Estimates, from a fitted model

# ML-estimated modulus of compression [gigapascals]; ML-estimated total thermal conductivity [W/(cm K)]
Nb3.64Ge0.36, 180 0.11
Gd0.11Ce10.89O20, 198 0.10
NdSiRh4, 175 0.18
Cs2B3SbO8, 49.2 0.019
SbH3, 6.5 0.055
Ag3Fe2N, 117 0.065
LiB4, 132 0.30
N0.8Mg0.2, 44.9 0.056